Estimated by a model fitted to DFT

Crystal, System, Functional, Remark, Ε(+4/+2) above the valence band maximum [eV]
monoclinic HfO2, complex of N substituting for O and a single N interstitial at nearest-neighbour separation, ML-HSE06, shallow levels aren't counted, 1.02